Machine-learning estimates, not calculations

formula & method & remark & result \\
\hline
Pnma Sr3SiO(010) on I4/mcm Ba3SiO5(001) & ML-predicted r2SCAN+rVV10 & - & work of interfacial separation 2.09 J/m² \\
Au (110) (Fm$\bar{3}$m) deposited on YGa$_{2}$ (10$\bar{1}$1) (P6/mmm) & ML-predicted r2SCAN+rVV10 & - & work of interfacial separation 2.53 J/m² \\
ScTaO$_{4}$ (11$\bar{1}$) (P2/c) deposited on Sr$_{4}$P$_{2}$O (001) (I4/mmm) & ML-predicted r2SCAN+rVV10 & - & work of interfacial separation 0.93 J/m² \\
Zr$_{3}$Te (100) (I$\bar{4}$) deposited on BiOCl (001) (P4/nmm) & ML-predicted r2SCAN+rVV10 & this method failed a lab check: work of separation & work of interfacial separation 0.96 J/m² \\
HfH$_{2}$ (101) (I4/mmm) deposited on Cu$_{2}$ZnGeSe$_{4}$ (001) (I$\bar{4}$2m) & ML-predicted r2SCAN+rVV10 & this method failed a lab check: work of separation & work of interfacial separation 1.08 J/m² \\
Mo$_{3}$Si (111) (Pm$\bar{3}$n) deposited on HfRu (111) (Pm$\bar{3}$m) & ML-predicted r2SCAN+rVV10 & - & work of interfacial separation 4.68 J/m² \\
Ca (001)/YOF (0001) (rhombohedral oxyfluoride structure) & ML-predicted r2SCAN+rVV10 & this method failed a lab check: a work of adhesion's change between two substrates & work of separation (WoS) 0.63 J/m² \\
NiSi (001) (Pnma) deposited on LaAsTe (001) (Pnma) & ML-predicted r2SCAN+rVV10 & this method failed a lab check: work of separation & work of interfacial separation 1.35 J/m² \\
NbPd$_{3}$ (001) (I4/mmm) deposited on Cd (0001) (P6$_{3}$/mmc) & ML-predicted r2SCAN+rVV10 & - & work of interfacial separation 2.53 J/m² \\
TiGa$_{3}$ (112) (I4/mmm) deposited on NbGa$_{3}$ (112) (I4/mmm) & ML-predicted r2SCAN+rVV10 & - & work of interfacial separation 3.17 J/m² \\
I4/mcm W2B(001) on F-43m GaP(100) & ML-predicted r2SCAN+rVV10 & this method failed a lab check: work of separation & work of interfacial separation 3.9 J/m² \\
V$_{3}$Si (111) (Pm$\bar{3}$n) deposited on ZrB$_{2}$ (0001) (P6/mmm) & ML-predicted r2SCAN+rVV10 & - & work of interfacial separation 6.21 J/m² \\